Calculated results with some random noise added

- monoclinic HfO2, C-on-O substitution in the first coordination shell of Sn substituting for Hf: approximate HSE06 (remark: the host may rearrange around C_O–Sn_Hf(+6); C_O–Sn_Hf(+6) may not be converged) +6/+4 charge-state transition energy above the VBM 2.04 eV
- monoclinic ZrO2, complex of an Al atom occupying a Zr site and a V_O vacancy: approximate HSE06 (0/-1) level measured from the valence band maximum 4.93 eV